In₄ZnBaSbF₇ (#38)
functional: ML-DFT (r2SCAN)
Young's modulus: 38.2 GPa

Ag₂Np₅K₃Cs₁₀O₂₀ (#156)
functional: ML-DFT (r2SCAN)
estimated direct gap Eg,dir with spin-orbit coupling included: 0.98 eV